Estimates, from a fitted model

# ML-estimated lattice contribution to the thermal conductivity [W/(m K)]; ML-estimated shear modulus [GPa]; ML-estimated mean atomic volume [Å³]
YbBe₂Sb₂ = 6.5, 32.8, 21
La₀.₈₉Fe₃.₆Os₀.₄Sb₁₂.₀₂ = 1.4, 59, 23
MgPdTe = 2.5, 25.5, 21
Zr₀.₀₆Hf₁.₉₄S₃Se = 5.1, 26.6, 23
Eu₂Cu₂In = 2.1, 22.1, 24
Sb2Rh3Se2 = 2.5, 47.2, 18.9
EuCu₂Te₂ = 1.2, 21.0, 24
AlGeRu₂ = 11, 120, 13.3
Ge₀.₀₆RuSb₂Te₀.₉₄ = 1.5, 39.6, 24
K₂Sr₂Co₄SiAs₆ = 2.5, 26.3, 22
Nb₂Ge₃Bi₃Te₉Se = 0.62, 22.4, 28
CrGeO3 = 19, 73, 11.2
Sr₂MgSb₂ = 1.3, 21.5, 33
GeSmTe3 = 1.1, 16.8, 32
Cu₀.₀₁Bi₂Te₁.₉Se₁.₁ (space group R3̄m) = 0.9, 18.9, 32
NdNiSb = 3.5, 40.4, 22